# Learned estimates of DFT results for possibly hypothetical materials

As1 Ni2 O1 P1 Zn2 in Cm, no. 8 by ML-r²SCAN (remark: without LO-TO splitting) -> top zone-centre optical mode 493 cm^-1